Compound	Functional	Remark	Work of separation [J m-2]
I4/mcm V5Si3(110) on C2/m Y2Si2O7(110)	ML-r2SCAN+rVV10	this method failed a lab check	1.59
Pnma Ni₂Si(100) on I4/mcm Co₂B(101)	ML-r2SCAN+rVV10	this method failed a lab check	4.65
Fm-3m SrF₂(110) on R-3m Cs₂O(10-14), coincidence cell 2	ML-r2SCAN+rVV10	this method failed a lab check	0.67
Fm-3m ZrO₂(110) on Pnma SrI₂(100)	ML-r2SCAN+rVV10	this method failed a lab check	0.35
Cmcm BaPd(010) on Ia-3 Gd2O3(110)	ML-r2SCAN+rVV10	this method failed a lab check	0.88
P4/nmm LiOH(001) on Pm-3m HoMg(100)	ML-r2SCAN+rVV10	this method failed a lab check	0.98
Fm-3m Ag(111) on Fm-3m SrTe(100)	ML-r2SCAN+rVV10	this method failed a lab check	0.81
P6₃/mmc Hf(10-11) on P6₃/mmc Co(10-10)	ML-r2SCAN+rVV10	this method failed a lab check	4.72
Pm-3m SrHg(110) on Pnnm FeSe₂(101)	ML-r2SCAN+rVV10	this method failed a lab check	1.59
I4/mmm In(001) on P4/nmm SnO(001)	ML-r2SCAN+rVV10	this method failed a lab check	0.41
P-3m1 PtTe2(0001) on Pm-3m CaTiO3(110)	ML-r2SCAN+rVV10	this method failed a lab check	0.34
Pnma Co₂Si(100) on I-42m Cu₂CdGeTe₄(001)	ML-r2SCAN+rVV10	this method failed a lab check	2.44